Machine-learning estimates for known or invented materials.

Calculations on Sc5Sn3 deposited on 6H-SiC(000-1) with ML-r2SCAN yield an interface energy per unit area of 1.4 J/m2.
With ML-r2SCAN, we obtain for VGe2 deposited on AlN(0001) an interface energy per unit area of 2.2 J/m2.
Calculations on ScH2 deposited on ZnO(000-1) with ML-r2SCAN yield an interface energy per unit area of -5.2 J/m2.
With ML-r2SCAN, we obtain for IrSn deposited on InAs(110) an interface energy per unit area of 0.7 J/m2.
Calculations on LaNi3 deposited on GaN(000-1) with ML-r2SCAN yield an interface energy per unit area of 0.6 J/m2.
With ML-r2SCAN, we obtain for SrGe on 4H-SiC(000-1) an interface energy per unit area of 1.8 J/m2.
Calculations on NbPtSi deposited on CdZnTe2(110) with ML-r2SCAN yield an interface energy per unit area of 1.3 J/m2.
Calculations on TiGa3 on Ge(001) with ML-r2SCAN yield an interface energy per unit area of 1.0 J/m2.
With ML-r2SCAN, we obtain for TaSi2 deposited on InAlP2(110) an interface energy per unit area of 1.6 J/m2.
With ML-r2SCAN, we obtain for Mo3Os deposited on CdSe(10-10) an interface energy per unit area of 1.4 J/m2.
Calculations on ScH2 on Si(001), with segregated O with ML-r2SCAN yield an interface energy per unit area of -0.4 J/m2.
With ML-r2SCAN, we obtain for LaSn3 deposited on AlGaAs2(001) an interface energy per unit area of 0.1 J/m2.